Estimates, from a fitted model

For each compound: ML-estimated bandgap [electronvolts]; ML-estimated room-temperature thermal conductivity [W/m·K]; ML-estimated Debye temperature Θ_D [K]; ML-estimated bulk modulus [GPa]
Sn2VKO6 is 2.29 3.96 430 110
In0.06Al1.94Ru is 0.30 10.0 520 175
Ca3WN4 is 2.79 5.2 390 85
Sc0.1Mn0.9H2SeO5 is 3.17 1.62 340 37.1
FeHfF6 is 3.85 2.19 300 50
TiFe1.8Yb0.2O5 is 1.98 4.63 570 185
In6O7 is 1.60 5.9 340 125
Cs0.3K1.7AgI3 is 3.53 0.324 120 13.6
Ca2YbSbO6 is 3.37 3.58 490 146
KSi2Sb3 is 0.87 3.68 190 26.7
HgBr0.95I0.05 (I4/mmm) is 2.59 0.434 110 16.5
NbSmS4 is 1.58 1.41 290 80
Cs3Hf2V5Se18 (Cc) is 0.84 0.60 150 18.0
CsLa6H2I3O18 is 3.95 1.05 280 64
Ga1.08Sb0.92Te0.3 is 0.71 7.2 250 54
P0.08CdS3As0.92 is 2.44 0.97 220 30.6